A fitted model's guesses for real and hypothetical materials

| crystal | space group | theory | remark | result |
|---|---|---|---|---|
| Cu1 Mg3 Sn2 Sr3 | P6̄2m | ML-r2SCAN | - | reflectance (dip in reflectance) 47.6 % |
| Mo4 O20 Pd1 Pr2 Sc4 | Fdd2 | ML-r2SCAN | 4f levels left out | predicted band gap with spin-orbit coupling 1.06 eV |